# Output of a DFT surrogate

When the (001) face of Ti₂TaAl (space group Pmma, orthorhombic) is calculated with ML-DFT-r2SCAN, the work function is 4.46 eV.